Cu5 Ge1 Pd4 (R-3m) / ML-DFT-r2SCAN / compression modulus 170 GPa